Machine-learning estimates, not calculations

* cubic HfRu (100) deposited on bcc V (100): estimated r2SCAN+rVV10 interface separation energy 5.39 J/m^2
* I4/mcm Nb5Si3(110) on C2/m SrBi2O4(100): estimated r2SCAN+rVV10 (remark: this method failed a lab check: work of separation) interface separation energy 1.62 J/m^2
* C40 NbGe$_{2}$ (10$\bar{1}$0) deposited on cementite-type Cr$_{3}$C (010): estimated r2SCAN+rVV10 interface separation energy 4.53 J/m^2
* cubic SrCl$_{2}$ (110) deposited on cubic CdS (110): estimated r2SCAN+rVV10 interface separation energy 0.44 J/m^2
* zinc-blende ZnTe (110) deposited on cubic ScNiBi (100): estimated r2SCAN+rVV10 interface separation energy 0.91 J/m^2
* tetragonal V$_{8}$N (100) deposited on rhombohedral PdCoO$_{2}$ (01$\bar{1}$2): estimated r2SCAN+rVV10 interface separation energy 4.37 J/m^2
* P63mc PbI2(0001) on F-43m AlAs(111)A: estimated r2SCAN+rVV10 interface separation energy 0.26 J/m^2
* α-MoB (001) deposited on trigonal Te (10$\bar{1}$0): estimated r2SCAN+rVV10 (remark: this method failed a lab check: work of separation) interface separation energy 1.56 J/m^2